| compound | symmetry | method | result |
|---|---|---|---|
| Pt5Ir4Mg | P4/mmm | ML-r2SCAN | imaginary part of the relative permittivity at 633 nm 27.7 |
| Zr₂LiNaF₁₁ | P1̄ | ML-r2SCAN | first-moment Debye temperature 491 K |
| Ga₃Ge | P6₃/mmc | ML-r2SCAN | zero-point energy 20.4 meV/atom |
| IrZr₃GaSiSe₃ | Pmn2₁ | ML-r2SCAN | crystal density 7.56 g cm⁻³ |
| Co₄Y₃P₂ | C2/m | ML-r2SCAN | reflectance at the local minimum of the reflection spectrum 43.3 % |
| C₈H₂Cl₄S₂ | P1̄ | ML-r2SCAN+rVV10 | energy distance from the lowest conduction band to the next 0.15 eV |
| Sr₃LaSi₄Rh₈ | Pmmm | ML-r2SCAN | ρλ along the most favorable axis 15.5 ×10⁻¹⁶ Ω m² |
| SnAu₅Mg₆ | Cmmm | ML-r2SCAN | imaginary part of the interband dielectric function at 1 eV 54.7 |